Surrogate-model predictions

[ML-r²SCAN+rVV10] Pd(111)/TiAl-terminated antiperovskite-structured Ti3AlC(001) (remark: this method has passed no lab check, and failed one on pairs that react): ideal work of separation = 4.5 J/m²
[ML-r²SCAN+rVV10] Cmcm BaPdS2(110) on P-3m1 CaMg2As2(10-11): ideal work of separation = 0.6 J/m²
[ML-r²SCAN+rVV10] PdHg(110) covered by MoP(0001): ideal work of separation = 3.3 J/m²
[ML-r²SCAN+rVV10] YCu5(10-10) covered by Sm(0001): ideal work of separation = 2.7 J/m²
[ML-r²SCAN+rVV10] Pd4S(001) covered by CoSn(10-10): ideal work of separation = 3.6 J/m²
[ML-r²SCAN+rVV10] PrB6(111) covered by Pt(100): ideal work of separation = 3.4 J/m²
[ML-r²SCAN+rVV10] LuTaO4(010) covered by TbHg(110) (remark: this method failed a lab check: work of separation): ideal work of separation = 1.2 J/m²
[ML-r²SCAN+rVV10] Re(0001) on HfO2(001) (tetragonal zirconia structure) (remark: this method failed a lab check: a work of adhesion's change between two substrates): ideal work of separation = 1.8 J/m²
[ML-r²SCAN+rVV10] Pm-3m ZrRh3(110) on Cmcm SrSn(111): ideal work of separation = 2.9 J/m²
[ML-r²SCAN+rVV10] SnO2(110) covered by BaNb4O6(001) (remark: this method failed a lab check: work of separation): ideal work of separation = 1.5 J/m²
[ML-r²SCAN+rVV10] Li(110) covered by NbGe2(0001): ideal work of separation = 1.9 J/m²
[ML-r²SCAN+rVV10] SrMg(100) covered by LaRu2(100): ideal work of separation = 2.4 J/m²
[ML-r²SCAN+rVV10] AlInP2(001) [zincblende (100)] covered by CaUO4(01-12): ideal work of separation = 0.6 J/m²
[ML-r²SCAN+rVV10] I41/amd Mo2N(001) on Fd-3m LuRh2(100): ideal work of separation = 3.1 J/m²
[ML-r²SCAN+rVV10] FeAs2(101) covered by Hf3Te2(001) (remark: this method failed a lab check: work of separation): ideal work of separation = 0.5 J/m²
[ML-r²SCAN+rVV10] Ti(0001)/wolframite-structured InTaO4(010) (remark: this method failed a lab check: a work of adhesion's change between two substrates): ideal work of separation = 3.8 J/m²
[ML-r²SCAN+rVV10] La2SiO5(100) covered by HoTl(110) (remark: this method failed a lab check: work of separation): ideal work of separation = 1.3 J/m²
[ML-r²SCAN+rVV10] MoB2(01-12) covered by SrHg(100): ideal work of separation = 2.1 J/m²
[ML-r²SCAN+rVV10] AlSb(110) covered by LaGaO3(100): ideal work of separation = 1.2 J/m²
[ML-r²SCAN+rVV10] NiTe2(0001) covered by Bi(01-15): ideal work of separation = 0.4 J/m²
[ML-r²SCAN+rVV10] KBr(100) covered by NiGe(001) (remark: this method failed a lab check: work of separation): ideal work of separation = 0.3 J/m²
[ML-r²SCAN+rVV10] SrPd5(0001) covered by LaGa2(0001): ideal work of separation = 3.9 J/m²
[ML-r²SCAN+rVV10] PdSi(011) covered by HoS(100): ideal work of separation = 1.7 J/m²
[ML-r²SCAN+rVV10] NiSi(111) covered by Ti2C(100): ideal work of separation = 3.6 J/m²